The following values are all machine-learning estimates of the named functional's results, rather than calculations or measurements. Some random noise has been added.

The entry for the O_i defect where Y meets Ge (111) (remark: an idealized interface) records the ML-estimated r2SCAN meta-GGA segregation energy as about -3.6 eV.
If you need the dopant segregation energy (best interface site relative to the semiconductor interior, negative if the interface is preferred) for a substitutional arsenic atom at the plane of contact between HfGa2 and Ge (001) (remark: an idealized interface), ML-estimated r2SCAN meta-GGA gives -1.30 eV.
The table lists the ML-estimated r2SCAN meta-GGA segregation energy (energy change on moving the dopant from inside the semiconductor to its most stable interface site) for the Zr0.7La0.3O1.85/Si (001) interface with the lithium interstitial (remark: an idealized interface; a learned potential made the glass) as -1.30 eV.
Going by ML-estimated r2SCAN meta-GGA, the bulk-to-interface segregation energy for the Sb_Si substitutional defect placed at the LaCu2-on-Si (001) interface (remark: an idealized interface) should be -1.0 eV.
For reference, the ML-estimated r2SCAN meta-GGA dopant segregation energy (positive if the dopant prefers the semiconductor interior to every interface site) for an interstitial tungsten atom at the junction of NiGe (MnP type) and Ge (001) (remark: an idealized interface) is -2.98 eV.
Within the ML-estimated r2SCAN meta-GGA approximation, the interfacial segregation energy (energy at the preferred interface site, taking the semiconductor interior as zero) for the Cr3Ge/Ge (111) heterointerface hosting aluminum at an interstitial site (remark: an idealized interface) takes the value about -2.9 eV.
According to ML-estimated r2SCAN meta-GGA, the solute segregation energy (energy with the dopant at its preferred interface site less that with it in the semiconductor) for the silver interstitial in the interfacial region of Ca (fcc)/Si (001) (remark: an idealized interface) equals -2.9 eV.
Within ML-estimated r2SCAN meta-GGA, the interfacial segregation energy (energy at the preferred interface site, taking the semiconductor interior as zero) for antimony at a site normally held by Si at the boundary between Si (110) and a film of GdSi2 (remark: an idealized interface) comes to -1.33 eV.
Note that the ML-estimated r2SCAN meta-GGA segregation energy per dopant atom for a single tin atom replacing Ge at the interface of Ge (001) with an overlayer of CaGe (CrB type) (remark: an idealized interface) is -0.1 eV.
For interstitial nitrogen at the boundary between Si (111) and a film of TiGe2 (remark: an idealized interface), ML-estimated r2SCAN meta-GGA gives the bulk-to-interface transfer energy (dopant energy at the best interface site minus that in the semiconductor) as -1.8 eV.
In the ML-estimated r2SCAN meta-GGA description of W (bcc) on Ge (111) with vanadium at an interstitial site at the interface (remark: an idealized interface), the segregation energy per dopant atom is -3.4 eV.
For the dopant segregation energy (best interface site relative to the semiconductor interior, negative if the interface is preferred) for interstitial scandium at an interface site in the TiAl (L10)/Si (001) stack (remark: an idealized interface), the ML-estimated r2SCAN meta-GGA value is -3.3 eV.
Entry for interstitial fluorine at the plane of contact between Zr2Si (relaxed from COD 2310931) and Si (111) (remark: an idealized interface): ML-estimated r2SCAN meta-GGA interface segregation energy (lowest-energy interface site minus semiconductor bulk site) = -2.31 eV.
If ML-estimated r2SCAN meta-GGA is used for an interstitial tantalum atom at the Si (111) face beneath a layer of YB2 (remark: an idealized interface), the resulting solute segregation energy (energy with the dopant at its preferred interface site less that with it in the semiconductor) is -1.5 eV.
In the case of the nitrogen interstitial at the interface between LaGe and Si (001) (remark: an idealized interface), the best-site segregation energy from ML-estimated r2SCAN meta-GGA is about -2.5 eV.
Applied to a single nitrogen interstitial in the interfacial region of ScNi2Ga/Si (110) (remark: an idealized interface), ML-estimated r2SCAN meta-GGA gives the interfacial segregation energy (energy at the preferred interface site, taking the semiconductor interior as zero) as -2.3 eV.
As for interstitial iron at the boundary between SiGe (001) and a film of NiGa (remark: an idealized interface), the segregation energy per atom (most stable interface position minus a position inside the semiconductor) with ML-estimated r2SCAN meta-GGA comes out at -2.1 eV.
